In place of calculations or measurements, all entries below give a machine-learned model's estimate of what the named method would yield. Some random noise has been added.

For Al on Cu's site next to interstitial Cl in Cu2O (Pn-3m), the ML-hybrid DFT (HSE06) binding energy (positive if they attract) (between neutral defects) is 2.4 eV.
The ML-hybrid DFT (HSE06) number for the pair binding energy for neutral pair from neutral constituents (positive = bound) of the O_i–As_C center in 4H-silicon carbide is 2.04 eV.
For Pd at an interstitial site adjacent to N incorporated on the O sublattice (Pd_i–N_O) in α-quartz GeO2 (P3_121), the binding energy (positive if they attract) (between neutral defects) at the ML-hybrid DFT (HSE06) level of theory is 4.3 eV.
If you need the E$_b$ (neutral pair from neutral constituents, isolated defects minus complex) for the Se-N pair ($\mathrm{Se_{O}}$–$\mathrm{N_{O}}$) in quartz-type germanium(IV) oxide, ML-hybrid DFT (HSE06) gives about 1.1 eV.
Property: E_bind for neutral defects (positive = bound); system: the Ti vacancy complexed with a Ca atom occupying a Sr lattice site in tetragonal TiSrO3; ML-hybrid DFT (HSE06) value: 0.1 eV.
Here the E_bind (energy released on pairing) for neutral defects for As on Se's site next to interstitial Na in zinc-blende ZnSe (F-43m) is given by ML-hybrid DFT (HSE06) as about 2.80 eV.
With the ML-hybrid DFT (HSE06) functional, the binding energy (energy cost of separating the pair) for neutral pair from neutral constituents for Bi on C's site next to interstitial Ni in C (Fd-3m) works out to 1.46 eV.
Evaluating the pairing energy (> 0 is attractive) for neutral defects for a complex of a Ge-for-Y substitution and the H interstitial in cubic yttrium oxide (Ia-3, no. 206) with ML-hybrid DFT (HSE06) gives 1.4 eV.
Going by ML-hybrid DFT (HSE06), the pair binding energy (energy cost of separating the pair) for neutral defects for the Li_i–Na_Ga pair in Ga1 N1 should be 3.5 eV.
In the case of a defect pair of a magnesium atom occupying a zinc lattice site and a chromium interstitial defect in B4 OZn, the complex binding energy (neutral defects, positive = bound) from ML-hybrid DFT (HSE06) is 0.6 eV.
The value we adopt for the ML-hybrid DFT (HSE06) association energy for neutral pair from neutral constituents (isolated defects minus complex) of a tantalum–sulfur defect pair (Ta_Sc–S_O) in cubic Sc2O3 (Ia-3) is 0.06 eV.
According to ML-hybrid DFT (HSE06), the E_bind for neutral defects (positive means attraction) for substitutional H on the C site paired with substitutional Na on the Si site in 3C-CSi (F4̄3m, #216) equals 2.84 eV.
The entry for a complex of Al incorporated on the Ga sublattice and P incorporated on the Ga sublattice in gallium antimonide-I records the ML-hybrid DFT (HSE06) binding energy of the complex (positive = bound) for neutral defects as 0.74 eV.
For the E_bind for neutral pair from neutral constituents (positive means attraction) for the W_Si-Mn_i associate in hafnon (hafnium(IV) silicate), the ML-hybrid DFT (HSE06) value is 5.10 eV.
When a missing titanium atom complexed with an yttrium-for-titanium substitution in anatase TiO2 is treated with ML-hybrid DFT (HSE06), the binding energy Eb (positive means attraction) for neutral defects is -1.1 eV.
The predicted pairing energy (positive means attraction) for neutral pair from neutral constituents for Mo substituting for Ti next to an interstitial Ag atom in tetragonal strontium titanium trioxide (I4/mcm, tetragonal), using ML-hybrid DFT (HSE06), is about 2.1 eV.
Checked the ML-hybrid DFT (HSE06) association energy for neutral defects (energy cost of separating the pair) for C on W's site next to Ta on W's site in 2H-WS2 (P63/mmc) and got about 0.2 eV.
